Formula  Space group  Theory  Inverse volume compressibility [GPa]
Ti6Pd5Ge  Cmmm, No. 65  ML-DFT (r2SCAN)  158
CaIn4Cu  Cmmm  ML-DFT (r2SCAN)  50
Sc2SnMoO8  Cmmm, No. 65  ML-DFT (r2SCAN)  193
Ta2Co3Ir3  Pmmm, No. 47  ML-DFT (r2SCAN)  268
YHfNi2As2  P63/mmc, No. 194  ML-DFT (r2SCAN)  137
Ga3Fe2Hf  Immm, No. 71  ML-DFT (r2SCAN)  120
Ag2BiInS4  C2/m, No. 12  ML-DFT (r2SCAN)  64
U3MnGa6Si5  C2/m, No. 12  ML-DFT (r2SCAN)  87
Ta2Nb4Mo  P-1, No. 2  ML-DFT (r2SCAN)  195
Pd2PtTe6  P-31m  ML-r2SCAN+rVV10  55
ThFeIr3B  P6/mmm  ML-DFT (r2SCAN)  235
Cr2Al2Ge  P-3m1, No. 164  ML-DFT (r2SCAN)  87
BaPt12  I4/mmm  ML-DFT (r2SCAN)  200
V12Rh3Si  Pmmm, No. 47  ML-DFT (r2SCAN)  228
MgPdAuGa  F-43m, No. 216  ML-DFT (r2SCAN)  124
K4Zn3HgAs4  Pnma, No. 62  ML-r2SCAN+rVV10  33
La2HfZn3Ga4  P-4m2  ML-DFT (r2SCAN)  80
SrNb2F12  P1, No. 1  ML-DFT (r2SCAN)  17
Cs2NaCrF6  Fm-3m  ML-r2SCAN+U  44
Pa2AsS  P63/mmc  ML-DFT (r2SCAN)  121
Li2ZnTiO4  Pmn21  ML-DFT (r2SCAN)  86
Sr3Ag3Zn  C2/m, No. 12  ML-DFT (r2SCAN)  34
WCoNi2  Cmcm  ML-DFT (r2SCAN)  257
KAgY2F8  P21/m, No. 11  ML-DFT (r2SCAN)  56